Estimates from a network trained on simulations for materials that may not exist (not first-principles results)

According to ML-r2SCAN, the Na2MgO2 (0001) surface (space group P-3m1, trigonal) has an ionization potential of 2.33 eV.
According to ML-r2SCAN, the SrMg2Sb2 (01-11) surface (space group P-3m1, trigonal) has an ionization potential of 4.06 eV.
At the ML-r2SCAN level, the Cs2NpO2S2 (001) surface (space group C2/m, monoclinic) shows an ionization potential of 3.66 eV.
At the ML-r2SCAN level, the Fe3Bi3B2O12 (101) surface (space group Pnma, orthorhombic) shows an ionization potential of 5.19 eV.
According to ML-r2SCAN+rVV10, the CsSrBi (110) surface (space group F-43m, cubic) has an ionization potential of 2.90 eV.
According to ML-r2SCAN+U+rVV10, the Cr5O12 (201) surface (space group P213, cubic) has an ionization potential of 7.12 eV.
According to ML-r2SCAN, the GaSb3O6 (100) surface (space group P-1, triclinic) has an ionization potential of 5.77 eV.
At the ML-r2SCAN+rVV10 level, the (11-20) surface of Mn2BP7F24 (space group R3m) shows an ionization potential of 6.78 eV.
At the ML-r2SCAN level, the Lu4Hf3Se6S6 (112) surface (space group P-1, triclinic) shows an ionization potential of 6.00 eV.
According to ML-r2SCAN, the K2Al2Sb2O7 (0001) surface (space group P-3m1, trigonal) has an ionization potential of 4.91 eV.
At the ML-r2SCAN+rVV10 level, the (10-1) surface of Sr2PuTe2O2 (space group P21/m) shows an ionization potential of 4.37 eV.
At the ML-r2SCAN level, the (10-14) surface of NaPF6 (space group R-3m) shows an ionization potential of 9.70 eV.